| Compound | Symmetry | System | Method | Remark | Result |
|---|---|---|---|---|---|
| PbHgF6 | P-1, #2 | (010) facet | ML-r2SCAN+U+rVV10 | - | E_vac − E_VBM 9.56 eV |
| Hf3Ge2 on BeTe(001) | - | - | ML-r²SCAN | - | interface energy E_int 0.84 J m-2 |
| MgWSiO6 | P312, #149 | Mg-on-O antisite | ML-DD-RSH-CAM | further charges may be stable | acceptor ionization energy (0/1-) 4.78 eV |
| NaRaY(BS3)2 | R3m | - | ML-HSE06 | - | predicted energy band gap 3.36 eV |
| Ca6MgV4O17 | Fmm2 | - | ML-DD-r2SCANH with spin-orbit coupling | - | predicted energy band gap 5.64 eV |
| PbS(100) [Fm-3m]/CaZrO3(001) [Pnma] heterostructure | - | - | ML-r2SCAN+rVV10 with HSE06 band edges | - | valence band offset of the film with respect to the substrate 2.71 eV |
| Zr2RhIn8 | P4/mmm, #123 | - | ML-r²SCAN | - | Drude plasma energy ħΩ_p 4.37 eV |
| interface of PbTi0.25Ge0.75O3 with Ba0.5Pb0.5SnO3, strained to LSAT (001) | - | - | an ML model of a dielectric-dependent hybrid + spin-orbit coupling | this method failed a lab check | conduction band offset of the second layer with respect to the first layer -0.24 eV |
| AuCa on a-HfSiO4, with 7 interfacial O atoms per nm² | - | - | ML-r²SCAN | a learned potential made the glass; this method failed a lab check | effective gate work function φm,eff 4.10 eV |
| PtGeSe | Pca2_1, #29 | Se-site Br, in the growth that favours it most | ML-r2SCAN with HSE06 band edges | further charges may be stable | formation energy for EF in the middle of the band gap 0.80 eV |
| Ti7SiC8 | Fm-3m, #225 | - | ML-r²SCAN | - | αV/3 at 300 K 6.7 ppm/K |
| Cu2MnWTe5 | P-421m | - | ML-r2SCAN+rVV10 | - | electron effective mass 1.52 m0 |
| P dissolved in Cu at 700 K | - | - | ML-r²SCAN | - | Gibbs free energy of grain boundary segregation -0.85 eV |
| a-Al0.44Hf0.38Y0.18O0.676N0.676 | - | - | ML-r²SCAN | a learned potential made the glass | static k value 17.1 |
| Fe6PdAl | R3m, #160 | - | ML-r²SCAN | - | shear modulus 63 GPa |
| Y4Si2C | C2/m | - | ML-r²SCAN | - | predicted energy band gap 0.00 eV |